Surrogate-model predictions

When bcc V (100) on a cubic CaSe (100) substrate is calculated with surrogate r2SCAN+rVV10 (remark: this method failed a lab check: work of separation), the W_sep is 1.02 J/m^2.

When orthorhombic BeSiN2 (010) on an orthorhombic Cs2P3 (001) substrate is calculated with surrogate r2SCAN+rVV10, the W_sep is 0.48 J/m^2.

We ran surrogate r2SCAN+rVV10 on cubic ErAuSn (110) on a δ-UO3 (110) substrate and found that its W_sep is 1.94 J/m^2.

We ran surrogate r2SCAN+rVV10 on cubic MgPd (100) on a cubic HfW2 (111) substrate and found that its W_sep is 4.42 J/m^2.

We ran surrogate r2SCAN+rVV10 on β-Mo2N (001) on a L12 NbRh3 (100) substrate and found that its W_sep is 4.18 J/m^2.

When tetragonal ZrO2 (100) on a tetragonal AlInAs2 (100) [zincblende (110)] substrate is calculated with surrogate r2SCAN+rVV10, the W_sep is 1 J/m^2.

We ran surrogate r2SCAN+rVV10 on tetragonal TaTe4 (100) on a rhombohedral IrF3 (10-11) substrate (remark: this method failed a lab check: work of separation) and found that its W_sep is 1.16 J/m^2.

We ran surrogate r2SCAN+rVV10 on α-V3S (101) on a hexagonal Ta3AlC2 (0001) substrate and found that its W_sep is 4.27 J/m^2.

We ran surrogate r2SCAN+rVV10 on Pm-3m TiRu(100) on Fd-3m YPt2(110) and found that its W_sep is 4.23 J/m^2.

We ran surrogate r2SCAN+rVV10 on F-43m AlSb(110) on P63/mmc WSe2(0001) and found that its W_sep is 0.21 J/m^2.

We ran surrogate r2SCAN+rVV10 on Pm-3m SrHg(110) on Pnma CaTiO3(001) (remark: this method failed a lab check: work of separation) and found that its W_sep is 1.45 J/m^2.

We ran surrogate r2SCAN+rVV10 on tetragonal Li2CN2 (101) on a rhombohedral ZnSnO3 (11-20) substrate and found that its W_sep is 0.97 J/m^2.

We ran surrogate r2SCAN+rVV10 on tetragonal PdHg (111) on a rhombohedral ZnTiO3 (0001) substrate (remark: this method failed a lab check: work of separation) and found that its W_sep is 0.97 J/m^2.

When rhombohedral RbHoSe2 (10-11) on a tetragonal La2O2Te (102) substrate is calculated with surrogate r2SCAN+rVV10, the W_sep is 0.7 J/m^2.

We ran surrogate r2SCAN+rVV10 on CoAl (110) on BiOCl (001) (matlockite structure) (remark: this method failed a lab check: a work of adhesion's change between two substrates) and found that its W_sep is 0.44 J/m^2.

When tetragonal SrO2 (001) on a perovskite CaSnO3 (010) substrate is calculated with surrogate r2SCAN+rVV10, the W_sep is 0.83 J/m^2.

We ran surrogate r2SCAN+rVV10 on P-6m2 NbN(10-12) on Pm-3m NbO(100) and found that its W_sep is 4.79 J/m^2.

We ran surrogate r2SCAN+rVV10 on marcasite-type NiSb2 (101) on a paraelectric BaAl2O4 (0001) substrate (remark: this method failed a lab check: work of separation) and found that its W_sep is 0.58 J/m^2.

We ran surrogate r2SCAN+rVV10 on cubic CoAl (110) on a cubic GaN (110) substrate (remark: this method failed a lab check: work of separation) and found that its W_sep is 2.22 J/m^2.

When CsCl-type LiTl (110) on a cubic Ca3SnO (110) substrate is calculated with surrogate r2SCAN+rVV10 (remark: this method failed a lab check: work of separation), the W_sep is 0.91 J/m^2.

When P4/mmm FeNi(101) on I41/amd Mo2N(001) is calculated with surrogate r2SCAN+rVV10, the W_sep is 3.72 J/m^2.

When Sn (100) on In2O3 (0001) (corundum structure) is calculated with surrogate r2SCAN+rVV10 (remark: this method failed a lab check: a work of adhesion's change between two substrates), the W_sep is 1.35 J/m^2.

When I4/mmm TaNi2(001) on P6/mmm YCu5(10-10) is calculated with surrogate r2SCAN+rVV10, the W_sep is 3.78 J/m^2.

When tetragonal Ir3Si (001) on a hexagonal Nb2AlC (0001) substrate is calculated with surrogate r2SCAN+rVV10, the W_sep is 6.74 J/m^2.